# Predictions of a model fitted to DFT for real and hypothetical materials (not simulated directly)

1. In3 O6 Y1 (space group P2₁2₁2), (012) facet, from the bulk band edges: ML-HSE06 ionization energy 7.27 eV
2. Cu16 Mn1 O32 Y7 (space group C2): ML-r2SCAN+U shear modulus 73 GPa
3. Fe(110) deposited on Ba₄As₂O(001): ML-r2SCAN+rVV10 with HSE06 band edges (remark: this method failed a lab check) electron barrier -0.06 eV
4. NaF(001)/Ru(0001) interface: ML-r2SCAN+rVV10 with HSE06 band edges electron barrier 4.35 eV
5. Ti₀.₅₇Hf₀.₂₇Si₀.₀₈Al₀.₀₈O₁.₀₀₁N₀.₆₄ glass: ML-r2SCAN with HSE06's shift (remark: a learned potential made the glass; this method failed a lab check) predicted Tauc gap 3.20 eV
6. Hg1 Se2 Sr1 (space group P3m1): ML-r2SCANh electronic permittivity 6.50
7. SrCu2AsO5 (space group P-1): ML-r2SCAN bulk modulus 68 GPa
8. 47.9P₂O₅–17.4Sc₂O₃–34.7HfO₂ glass (mol%): ML-r2SCAN with HSE06's shift (remark: a learned potential made the glass; this method failed a lab check) predicted Tauc gap 6.35 eV
9. film of PtSi on H-terminated diamond(100): ML-r2SCAN with HSE06 band edges (remark: this method failed a lab check) electron barrier 4.90 eV
10. Ag1 Ni2 Se1 W1 (space group I4̄m2): ML-r2SCAN shear modulus 35.7 GPa
11. AlTi₄N₃(0001) on hexagonal MoTe₂(0001): ML-r2SCAN+rVV10 (remark: this method failed a lab check) work of separation 1.80 J/m²
12. Co1 Mn1 Si1 (space group P6₃/mmc), V_Mn⁰, Mn-rich: ML-r2SCAN defect formation energy 1.21 eV
13. Ca2CdSbP (space group Cmc21), (111) surface: ML-r2SCAN+rVV10 surface energy 0.82 J/m2
14. Cr1 Ir4 Ti5 (space group P4/mmm): ML-r2SCAN shear modulus 81 GPa
15. CuYb2AlSe4 (space group I-4): ML-r2SCAN+rVV10 energy of formation -1.40 eV/atom
16. K2 Mg1 S2 (space group Ibam), (011) facet: ML-r2SCAN+rVV10 surface energy 0.44 J/m2